A fitted model's guesses for real and hypothetical materials (not simulated directly).

ML-DFT (r2SCAN) run on Nb2O3 (niobium oxide) (space group Pbcn, orthorhombic), (111) surface finished: work function = 3.7 eV
ML-hybrid DFT (HSE06) run on Bi2O2IBr (space group P4mm) finished: predicted band-gap energy = 2.4 eV
ML-DFT (r2SCAN) run on MgHf4C3N2 (space group R-3m, rhombohedral) finished: K0 = 225 GPa
ML-r²SCAN+rVV10 run on film of CaCd2Sb2(10-11) on rhombohedral Al2O3(0001) (remark: this method failed a lab check) finished: work of separation W_sep = 1.2 J m⁻²
ML-DFT (r2SCAN) run on Zn-Rh compound Zn3Rh7 (space group Pmma, orthorhombic) finished: predicted band-gap energy = 0.0 eV
ML-hybrid DFT (HSE06) run on NaLaTi2O6 (space group R3) finished: electronic contribution to the dielectric constant = 4.9
ML-r²SCAN+rVV10 run on Pm-3m NiAl(110) on P-3m1 CaCd2As2(0001) (remark: this method failed a lab check) finished: work of separation W_sep = 1.3 J m⁻²
ML-r²SCAN+rVV10 run on Cd2(OH)2ClF (space group Pmc21, orthorhombic) finished: predicted band-gap energy = 2.7 eV
ML-r²SCAN+rVV10 with HSE06 band edges run on BaSnO3(100) with a Ra(110) overlayer (remark: this method failed a lab check) finished: Schottky barrier Φn = -0.9 eV
ML-r²SCAN+rVV10 run on Ba5LaSe6 (space group C2/m) finished: predicted band-gap energy = 0.0 eV
ML-r²SCAN+D3 run on a-TaGeTeSe (atomic ratio Ta:Ge:Te:Se = 26:25:38:11) (remark: a learned potential made the glass) finished: formation energy per atom (ΔEf) = -0.5 eV/atom
ML-DFT (r2SCAN) run on ZnCd2Si3Sb2P4 (space group C2), (100) surface, from the bulk band edges finished: ionization potential = 5.2 eV
ML-hybrid DFT (HSE06) run on Y6Te3PtS2 (space group C2/m, monoclinic) finished: predicted band-gap energy = 0.0 eV
an ML model of a learned potential run on a-SiSb (atomic ratio Si:Sb = 84:16) finished: mass density = 4.1 g/cm^3
ML-DFT-PBEsol run on Mg8Al16Ge8PN31 (space group Cm, monoclinic), (010) surface finished: surface energy γ = 2.0 J m⁻²
ML-r²SCAN+rVV10 with HSE06 band edges run on SrH2(100) on top of PbTe(110) finished: valence-band offset (SrH2 minus PbTe) = -1.5 eV